Predictions of a model fitted to DFT (not first-principles results).

We ran ML-r²SCAN on CsHg2I5 (P2_1/m) and found that its r2SCAN gap without the coupling is 1.91 eV.